Properties predicted by machine learning for materials that may not exist (not calculations)

According to ML-r2SCAN+rVV10, the (111) surface of K2TlSb (Fm-3m) (from the bulk band edges) has an IP of 2.53 eV. According to ML-r²SCAN, C7H8N2O3S (P-1) has a r2SCAN electronic dielectric constant of 2.94. According to ML-r²SCAN, the (11-29) facet of rhombohedral Os1 Ru1 Y1 (R-3m) has a γ_surf of 2.22 J m-2. At the ML-r²SCAN level, amorphous SiO2/HfO2 with an oxide layer of 75% In and 25% Be (remark: a learned potential made the glass; this method failed a lab check; the HfO2 is largely crystalline) shows a V_th shift of -0.110 V. At the ML-r²SCAN level, LaRh3 on N-terminated diamond(001) shows an interface energy of 2.92 J m-2. At the ML-r²SCAN level, Ti0.53Y0.21Si0.17Sc0.09O1.85 glass (remark: a learned potential made the glass) shows an E_form of -3.16 eV per atom. According to ML-r2SCAN on a learned potential's paths, Zn vacancy migration in chalcopyrite-type ZnSnSb2 (ion charge: 2, path: the easiest) has an E_mig of 1.53 eV. According to ML-r²SCAN, tetragonal In11 La3 Ni1 (P4/mmm) has a predicted bandgap energy of 0.00 eV.